LiTlBr4 (space group I-4) was studied in ML-r2SCAN, where its r2SCAN electronic dielectric constant equals 3.65.
Within ML-r2SCAN, InGeSiP (space group Pmm2) is found to have a high-frequency dielectric constant of 12.2.
Within ML-HSE06, copper metavanadate (CuV<sub>2</sub>O<sub>6</sub>) (space group C2/c) is found to have a high-frequency dielectric constant of 3.88.
ZnGaGeAs3 (space group C2/m) was studied in ML-r2SCAN, where its r2SCAN electronic dielectric constant equals 13.5.